ML-r2SCAN+U predicts that the (010) surface of Mn2Cr2Ni2GeO14 (Cm) (from the bulk band edges) has an ionization energy of 7.2 eV. ML-r2SCAN meta-GGA gives Ti4SiAg4B3 (Ima2) an estimated Eg of 0.0 eV. ML-r2SCAN+U gives Cs2PuF6 (Immm) an estimated Eg of 2.4 eV. ML-HSE06 + spin-orbit coupling gives the junction between GaP0.125Sb0.875 and Hg0.125Zn0.875Se grown on GaSb(001) (remark: this method failed a lab check) an Ev(first layer) - Ev(second layer) of 1.0 eV.